Surrogate-model predictions

Task: estimate the surrogate r2SCAN+rVV10 result for the CoSn (0001) (P6/mmm)/C (0001) (P6_3/mmc) interface.
Answer: work of separation 0.3 J/m²

Task: estimate the surrogate r2SCAN+rVV10 result for Cmcm HfTe5(021) on Cmcm Y3Ge4(001).
Answer: work of separation 1.3 J/m²

Task: estimate the surrogate r2SCAN+rVV10 result for the Mo2N (001) (I4_1/amd)/TbZn (100) (Pm-3m) interface.
Answer: work of separation 3.36 J/m²

Task: estimate the surrogate r2SCAN+rVV10 result for the FeAl6 (001) (Cmcm)/Cu3PSe4 (010) (Pmn2_1) interface (remark: this method failed a lab check: work of separation).
Answer: work of separation 1.79 J/m²